Estimates, from a fitted model

Columns: ML-estimated band gap [eV]; ML-estimated ion-clamped dielectric constant; ML-estimated bulk modulus [GPa]; ML-estimated heat conductivity [W/(cm K)]; ML-estimated Young modulus [gigapascals]
NiO2 (nickel(IV) oxide) is 0.96 10 75 0.61 136
Hg0.05TeCd0.95 is 1.28 7.4 40.6 0.0242 38.0
SmMnSe1.8S0.2ClO6 is 3.87 3.5 54 0.0136 64
La5As2S8.9Cl3Se0.1 is 2.83 5.7 48.1 0.0101 58
BeGeP2 is 1.83 9 93 0.56 159
Cd0.03In0.97Te0.05As0.95 is 0.56 12 58 0.076 66
Ba3Ho2P4S15.52Se0.48 is 3.11 5.0 34.3 0.0088 44.2
Si2N is 1.77 7.4 94 0.440 190
Zn3.98Cd0.02HgTe5 is 1.37 8 47.2 0.0172 56
La2SnSe5 is 0.77 11 66 0.0091 75
AlAs0.9934N0.0066 is 2.13 8 74 0.51 105
B0.9Mn0.1N is 4.09 3.8 149 0.234 236
C0.98N0.02 is 3.52 5.8 243 4.57 536
NaH3C3SN2O3 is 3.86 2.9 16.9 0.0176 23.1